Machine-learning estimates, not calculations

compound  symmetry  case  functional  remark  result
tetragonal ZrO2  -  Ga on the O site paired with a O vacancy in the +1 charge state  ML-predicted r2SCAN  -  kinetic barrier to long-range diffusion 3.05 eV
baddeleyite-type HfO2  -  Mn_i defect in the first coordination shell of the V_O defect  surrogate HSE06  shallow levels aren't counted  +3/+2 thermodynamic level (from VBM) 2.77 eV
LaAlO3  R-3c  diffusing Cr interstitials carrying total charge +2, rhombohedral  ML-estimated HSE06  -  migration barrier 1.65 eV
SiGe, ordered as zinc blende (the real alloy is random)  -  1NN complex of Al on the Ge sublattice with one O atom in an interstitial position  surrogate HSE06  -  binding energy (positive if they attract) (Fermi level at the conduction band's bottom) 0.54 eV
3C-SiC  F-43m  Ti on C's site next to interstitial vanadium (V, which isn't a vacancy)  ML-HSE06  -  binding energy (positive if bound) for Ti_C^0 + vanadium_i^0 -> (Ti_C-vanadium_i)^0 0.85 eV
ZB GaAs  -  P_Ga substitutional defect next to C on the As sublattice  estimated HSE06  -  Fermi-level-dependent binding energy at mid-gap 0.71 eV
α-quartz SiO2  -  Ga on Si's site next to Sn on Si's site  ML-HSE06  shallow levels aren't counted  +1/0 ionization level above the VBM 0.16 eV
2H-AlN  -  vacant N site beside Mn substituting for Al  ML-predicted HSE06  shallow levels aren't counted  +3/+2 thermodynamic level (from VBM) 0.49 eV
θ-Al2O3  C2/m  one Ga atom in place of a host Al atom adjacent to Mn at an interstitial site  ML-predicted HSE06  -  binding energy (positive if they attract) (between neutral defects) 0.15 eV
B4 ZnO  -  Nb on Zn's site next to a vacancy of O  ML-predicted HSE06  -  binding energy (Fermi level at the valence band's top) -2.34 eV
CaF2  Fm-3m  La on Ca's site next to interstitial vanadium (V, which isn't a vacancy)  estimated HSE06 hybrid DFT  -  binding energy (positive if they attract) (La_Ca(+1) + vanadium_i(-1) → La_Ca–vanadium_i(0)) 1.15 eV
crystalline InGaZnO4, with Ga and Zn ordered in rows  -  Ti_Zn substitutional defect adjacent to the Ti-on-Ga substitution  ML-predicted HSE06  -  binding energy for E_F pinned at the conduction band's bottom -0.49 eV
HfSiO4  I41/amd  F_O-Mg_Hf complex  ML-predicted HSE06  shallow levels aren't counted  thermodynamic +1/-1 level above the valence band 0.64 eV
HfZrO4  Pc  Sc substituting for Hf paired with In substituting for Hf at nearest-neighbour distance, an ordered alloy  ML-predicted HSE06  shallow levels aren't counted  thermodynamic 0/-2 level above the valence band 1.18 eV
SnO  P4/nmm  Re in interstitial configuration with charge +1, tetragonal  surrogate r2SCAN  -  kinetic barrier to long-range diffusion 1.49 eV
tetragonal SrTiO3  I4/mcm  1NN complex of a single Ta atom replacing Sr with substitutional C on the O site  surrogate HSE06  -  binding energy (positive if they attract) (C_O(+2) + Ta_Sr(+3) → C_O–Ta_Sr(+5)) 0.82 eV